Estimates, from a fitted model

# ML-estimated static dielectric constant; ML-estimated Young's modulus E [gigapascals]; ML-estimated highest phonon frequency [meV]; ML-estimated volume modulus [GPa]
InIO, 10.2 44.2 71.1 32.6
Nd4CoSe6O, 19.8 84 39.3 73
NaCoPS4, 8.3 31.1 71.6 23.2
P-1 PbH2Br2O7, 9.5 29.8 213 23.1
Er2Pd2O7, 14.5 234 83.0 207
SrAl2Fe2O7, 10.0 113 110 104
In2Au5F21, 4.53 29.6 78.5 19.0
Rb2Ge3, 14.1 28.8 33.8 21.3
Y2CdSb2O9, 16.2 208 97.9 168
Pd0.94O0.06Br2, 7.1 19.8 42.4 16.6
CaCu3Sn4O12, 18.1 233 88.2 199
K0.96Na0.04Cl, 4.87 23.1 20.4 18.2
Pb0.6Sr0.4TiO3, 510 172 94.4 116
Rb4BaSiGeO7, 9.0 55 116 49.3
Sr3CoTa2O9, 26.4 191 105 157
FePbF7, 8.4 49.2 73.4 24.4
Sr2DyNb0.8Ta0.2Ce0.018O6.04, 28.6 187 99.9 141
RbNa2BTe3, 8.2 16.5 88.6 12.6
ScTiTaO6, 39.5 245 108 185
Rb2MgN2Cl2O6, 4.83 26.8 182 20.8
Na2CoF4, 6.4 71 64.2 57
CsErW2O8, 12.7 100 116 102
NaH7O4, 5.7 31.4 461 21.7
Fe4N2O9, 14.9 113 140 99
Yb2HgZnO5, 16.0 129 84.8 129
P-3m1 PbSr4Nb4O15, 67 159 106 120
Mg0.85Co0.15O, 10.0 274 70.8 162
KYGeO4, 9.6 98 101 80
Y2Te3O12, 13.9 172 103 124
BeLu2Se4, 12.8 72 51.4 64
Nd0.5Sr1.5NiO4, 18.6 144 79.3 128
CaMoP2, 18.1 166 53.2 108